Surrogate-model predictions

crystal & system & theory & remark & -1/-2 transition level relative to the CBM (downward) [eV] \\
\hline
α-Al2O3 & Be-on-Al substitution and Mg occupying one Al site side by side & ML-HSE06 & shallow levels aren't counted & 6.27 \\